Values estimated by a neural network for possibly hypothetical materials (not simulated directly)

PdHg(101)/SrCuAs(10-10) interface
functional: ML-r2SCAN+rVV10 with HSE06 band edges
remark: this method failed a lab check
n-type barrier height: 0.7 eV

Fm-3m YH2(110) on Ibam SiS2(110)
functional: ML-r2SCAN+rVV10 with HSE06 band edges
remark: this method failed a lab check
n-type barrier height: 0.4 eV